β-Al1.5In0.5O3/β-Ga2O3 on β-AlGaO3(−201); an ML model of a dielectric-dependent hybrid with spin–orbit coupling (remark: this method failed a lab check); valence-band edge of the first layer above that of the second layer: 0.0 eV
La8Cd6In3Cu4 in C2221, orthorhombic; ML-r2SCAN, quasi-harmonic to first order; mean linear thermal expansion coefficient at 300 K from r2SCAN: 15 10⁻⁶/K
Fe–Ni–B metallic glass (56 at.% Fe, 22 at.% Ni and 22 at.% B); ML-r2SCAN (remark: a learned potential made the glass; the modulus is about 15% above a fully relaxed glass's); Young's modulus E: 167 GPa
CaHfSb2(10-14) in R-3m, rhombohedral; ML-r2SCAN; E_vac − EF: 4.1 eV
Gd6Hf3Sb2O12F12 in P-3m1, trigonal; ML-r2SCAN+rVV10; K0: 122 GPa
Li2Ni3F8 in P4332, cubic; ML-r2SCAN+U and HSE06; optical dielectric constant: 2.2
Ba4Mn2TaAgO11F in Cm, monoclinic; ML-r2SCAN; K0: 113 GPa
Li6PrW2N7 in Pna21; ML-r2SCANh; static relative permittivity: 11